Estimates from a network trained on simulations for materials that may not exist (not simulated directly):

Calculations on Zn (0001) on ZnO (10−10) with ML-r2SCAN+rVV10 (remark: this method failed a lab check) yield an interfacial work of separation of 1.1 J/m2. Calculations on the interface of Zn0.8125Cd0.1875S0.125Te0.875 with In0.0625Ga0.9375As0.375Sb0.625 grown on Zn0.125Cd0.875Se(001) with ML-HSE06+SOC (remark: this method failed a lab check) yield a valence band lineup (Zn0.8125Cd0.1875S0.125Te0.875 measured from In0.0625Ga0.9375As0.375Sb0.625) of -0.6 eV.